| crystal | space group | system | theory | remark | result |
|---|---|---|---|---|---|
| Re in Al at 900 K | - | - | ML-r²SCAN | - | free energy of segregation to grain boundaries -0.29 eV |
| (20-21) Hf7Mg4TiO20 surface | P6_3/m | from the bulk band edges | ML-r²SCAN | - | ionization potential 7.02 eV |
| ScRhSb2 | P-3m1 | (11-20) surface | ML-r²SCAN | - | surface energy 0.99 J/m² |
| In0.125Ga0.875As0.5P0.5/Al0.4375Ga0.5625As0.9375Sb0.0625 heterojunction, (001) orientation, at the in-plane lattice constant of In0.25Al0.75P | - | - | ML-HSE06+SOC | this method failed a lab check | hole barrier from the first layer into the second -0.16 eV |
| (0001) Sc2Ba2Se5 surface | P-3m1 | - | an ML model of the study of adsorption in HSE06 (starting from r²SCAN's structures) | - | adsorption energy of CO by HSE06 -0.10 eV |
| HfZnSeS2O12 | Cm | - | ML-r²SCAN | - | bulk modulus 49.1 GPa |
| amorphous bismuth aluminum oxide (Bi0.82Al0.18O1.5) | - | - | ML-r²SCAN+rVV10 | a learned potential made the glass | formation energy -1.63 eV/atom |
| (02-21) PbCoNiF6 surface | R3 | - | ML-r²SCAN | - | surface energy 0.52 J/m² |